Machine-learning estimates (not simulated directly).

With ML-r2SCAN, we obtain for the crystalline HfAlN2/amorphous ZrO2 interface, with 7 interfacial O atoms per nm² (remark: a learned potential made the glass) an unrelaxed W_sep of 5.48 J/m^2. With ML-r2SCAN, we obtain for the BaPb/amorphous Al2O3 interface (remark: a learned potential made the glass) an unrelaxed W_sep of 1.55 J/m^2. Calculations on the crystalline ScAlC2/amorphous HfSiO4 interface with ML-r2SCAN (remark: a learned potential made the glass) yield an unrelaxed W_sep of 2.48 J/m^2. With ML-r2SCAN, we obtain for the largely disordered Hf3In/amorphous Al2O3 interface (remark: a learned potential made the glass) an unrelaxed W_sep of 3.35 J/m^2. With ML-r2SCAN, we obtain for W3Si on amorphous Al2O3 (remark: a learned potential made the glass) an unrelaxed W_sep of 1.56 J/m^2. Calculations on the largely disordered CdPt/amorphous Al2O3 interface, with 4.5 interfacial O atoms per nm² with ML-r2SCAN (remark: a learned potential made the glass) yield an unrelaxed W_sep of 2.80 J/m^2. With ML-r2SCAN, we obtain for Y3Ti on amorphous Al2O3 (remark: a learned potential made the glass) an unrelaxed W_sep of 4.08 J/m^2. With ML-r2SCAN, we obtain for CdMo on amorphous Al2O3 (remark: a learned potential made the glass) an unrelaxed W_sep of 0.65 J/m^2.